# A fitted model's guesses (not first-principles results)

Calculations on KMoH₂Cl₈ (space group P1̄) with ML-r2SCAN+U+rVV10 shifted to the HSE06 gap yield a coefficient of direct absorption for 589 nm light of 4.6 per μm.
With ML-r2SCAN+rVV10 shifted to the HSE06 gap, we obtain for BaThP₂ (space group R3̄m) a coefficient of direct absorption for 589 nm light of 25.1 per μm.
Calculations on Ga₂S₃ (space group I4₁/amd) with ML-r2SCAN shifted to the HSE06 gap yield a coefficient of direct absorption for 589 nm light of 0.0 per μm.
Calculations on K2AcPuO6 (space group P2/c) with ML-r2SCAN shifted to the HSE06 gap yield a coefficient of direct absorption for 589 nm light of 0.0 per μm.
With ML-r2SCAN shifted to the HSE06 gap, we obtain for K₃Ca₂PuO₆ (space group C2/m) a coefficient of direct absorption for 589 nm light of 0.0 per μm.
With ML-r2SCAN+rVV10 shifted to the HSE06 gap, we obtain for CaSn₂Te₃ (space group Immm) a coefficient of direct absorption for 589 nm light of 73.3 per μm.
With ML-r2SCAN+U shifted to the HSE06 gap, we obtain for Mn₂₄GeSi₇O₃₂F₁₆ (space group Cm) a coefficient of direct absorption for 589 nm light of 0.0 per μm.
With ML-r2SCAN+rVV10 shifted to the HSE06 gap, we obtain for RbNaWS₄ (space group P2₁/m) a coefficient of direct absorption for 589 nm light of 0.0 per μm.
Calculations on Na₂SrCl₄ (space group Imma) with ML-r2SCAN+rVV10 shifted to the HSE06 gap yield a coefficient of direct absorption for 589 nm light of 0.0 per μm.
Calculations on Cs₂NaZn₂H₅C₄O₁₄ (space group P2₁/c) with ML-r2SCAN+rVV10 shifted to the HSE06 gap yield a coefficient of direct absorption for 589 nm light of 0.0 per μm.
Calculations on Li4Fe3Sn2BiO12 (space group Cmmm) with ML-r2SCAN shifted to the HSE06 gap yield a coefficient of direct absorption for 589 nm light of 0.0 per μm.
With ML-r2SCAN shifted to the HSE06 gap, we obtain for Ba₁₀LaSb₉O₃₀ (space group P1̄) a coefficient of direct absorption for 589 nm light of 0.7 per μm.